crystal & symmetry & system & theory & remark & result \\
\hline
monolayer antimonene on Ti(0001) & - & - & ML-r²SCAN+rVV10 with HSE06 band edges & this method failed a lab check & electron barrier 0.8 eV \\
Co$_{2}$Si$_{3}$P & Pn$\bar{3}$m, no. 224 & (111) surface & ML-r2SCAN meta-GGA & - & surface energy 1.2 J/m² \\
Cs$_{6}$CaCd$_{2}$Te$_{3}$S$_{6}$ & Cmc2$_{1}$, no. 36 & - & ML-r²SCAN+rVV10 & - & hole mass 2.2 m_e \\
NdMg$_{2}$(100) deposited on RuAl$_{2}$(101) & - & - & ML-r²SCAN+rVV10 & this method failed a lab check & work of separation 2.5 J/m² \\
Ta$_{4}$Nb$_{3}$ & R$\bar{3}$m, no. 166 & (11$\bar{2}$0) surface & ML-r2SCAN meta-GGA & - & work function 4.7 eV \\
Cs$_{3}$BiSe$_{3}$ & P2$_{1}$3, no. 198 & Cs$_{i}$ migration, ion charge: 2, path: the easiest & ML-HSE06 on a learned potential's paths & - & migration barrier 0.2 eV \\
CaBe$_{2}$O$_{3}$ & P$\bar{6}$2m, no. 189 & (20$\bar{2}$1) surface & ML-r²SCAN+U+rVV10 & - & ionization energy 5.4 eV \\
YPtSn & Pnma, no. 62 & (010) surface & ML-r²SCAN+rVV10 & - & work function 4.0 eV \\
Ca3V4As2Pb6O24 & Cc & temperature: 300 & ML-r2SCAN meta-GGA & - & mean lattice thermal conductivity with one isotope of each element at 300 K by the Boltzmann equation in r2SCAN 0.7 W/(m K) \\
melt-quenched amorphous Bi$_{29.7}$Pb$_{3.4}$W$_{3}$Nb$_{1.9}$O$_{61.9}$ & - & - & ML-r²SCAN+rVV10 & a learned potential made the glass & Young's modulus 40 GPa \\
Mg$_{2}$MnGeO$_{4}$ & Pc, no. 7 & - & ML-r²SCAN+U and HSE06 & - & static dielectric constant 8 \\
Ti$_{6}$CuZn & Pm$\bar{3}$, no. 200 & (111) surface & ML-r2SCAN meta-GGA & - & adsorption energy of H by r2SCAN -1.2 eV \\
TiMn2O4 & Imma & (011) surface & ML-r²SCAN+U & - & surface energy 1.1 J/m² \\
ThHfO$_{4}$ & P2/c, no. 13 & - & ML-r2SCAN meta-GGA & - & electronic permittivity 4.4 \\
In$_{0.75}$Al$_{0.25}$As$_{0.3125}$P$_{0.125}$Sb$_{0.5625}$/MgTe interface (substrate: MgS$_{0.125}$Te$_{0.875}$(001)) & - & - & ML-HSE06+SOC & this method failed a lab check & electron barrier from the first layer into the second 1.3 eV \\
Cr8Si21Sn3 & R3 & - & ML-r2SCAN meta-GGA & - & estimated band gap 0.0 eV \\
Sr2AuSb & Fm-3m & - & ML-r2SCAN meta-GGA & - & hole mass 0.17 m_e \\
BaCd$_{2}$WN$_{4}$ & I$\bar{4}$2m, no. 121 & - & ML-r2SCAN meta-GGA & - & bulk modulus 104 GPa \\
Ca$_{3}$YTiCN$_{3}$ & P2$_{1}$/c, no. 14 & - & ML-r2SCAN meta-GGA & - & electronic permittivity 7.2 \\
Cs$_{9}$SbTe$_{3}$ & P4/mmm, no. 123 & - & ML-r²SCAN+rVV10 & - & estimated band gap 0.7 eV \\
NaCuO$_{2}$ & P2$_{1}$/c, no. 14 & - & ML-r²SCAN+U & - & bulk modulus 82 GPa \\
Nd$_{2}$S$_{3}$(101) deposited on MgO(100) & - & - & ML-r²SCAN+rVV10 & this method failed a lab check & work of separation 0.5 J/m² \\
amorphous Ge31Sb27As11Se31 & - & - & ML-r²SCAN with HSE06's shift & a learned potential made the glass; this method failed a lab check & estimated Tauc gap 0.5 eV \\
LiBa2AlO4 & P21/m & - & ML-r2SCAN meta-GGA & - & bulk modulus 81 GPa \\
LaNbO4 & Pnc2 & at 300 K & ML-r2SCAN meta-GGA & - & isotopically pure lattice thermal conductivity 2.6 W/(m K) \\
RbVMoF6 & P-31c & - & ML-r²SCAN+U & - & formation energy -2.9 eV per atom \\
melt-quenched amorphous indium-tellurium-selenium (19 at.% In, 74 at.% Te and 7 at.% Se) & - & - & ML-r²SCAN+rVV10 & a learned potential made the glass & Young's modulus 22 GPa \\
CaMg$_{4}$Cu & Pmma, no. 51 & - & ML-r2SCAN meta-GGA & - & estimated band gap 0.0 eV \\
MgCa3O4 & Cm & - & ML-B3LYP & without LO-TO splitting & highest zone-center phonon 572 cm⁻¹ \\
amorphous SiO2/HfO2 with an oxide layer of 50% Al and 50% In, at 3.6×10¹⁴ cations/cm² & - & - & ML-r2SCAN meta-GGA & a learned potential made the glass; this method failed a lab check; the HfO2 is largely crystalline & threshold shift -0.01 V \\
Zn$_{35}$MoO$_{36}$ & P3m1, no. 156 & - & ML-HSE06 hybrid DFT & - & estimated band gap 0.4 eV \\
InRu gate electrode on a-Al$_{2}$O$_{3}$ & - & - & ML-r2SCAN meta-GGA & a learned potential made the glass; this method failed a lab check & effective work function 4.0 eV \\